Estimates for ideal, clean interfaces

Formula  Theory  Remark  W$_{sep}$ [J/m²]
P63mc CuI(10-10) on Pmn21 Cu2ZnSiS4(010)  ML-estimated r2SCAN+rVV10  -  0.2
V$_{3}$B$_{2}$(201) covered by NiB(111)  ML-estimated r2SCAN+rVV10  -  4.6
Pt(001)/LaPO$_{4}$(010) interface  ML-estimated r2SCAN+rVV10  this method failed a lab check: a work of adhesion's change between two substrates  0.8
B$_{6}$As(10$\bar{1}$1) covered by CoSn$_{2}$(101)  ML-estimated r2SCAN+rVV10  this method failed a lab check: work of separation  2.9
Pm-3m PdCu3(100) on P-421m BaSe3(100)  ML-estimated r2SCAN+rVV10  this method failed a lab check: work of separation  1.9
SrO$_{2}$(001) covered by Bi$_{2}$Ru$_{2}$O$_{7}$(110)  ML-estimated r2SCAN+rVV10  this method failed a lab check: work of separation  1.6
Fe(110) on Ga2O3(100) (β-gallia structure)  ML-estimated r2SCAN+rVV10  this method failed a lab check: a work of adhesion's change between two substrates  1.4
TaTe$_{4}$(110) covered by TaNi$_{2}$(001)  ML-estimated r2SCAN+rVV10  -  2.1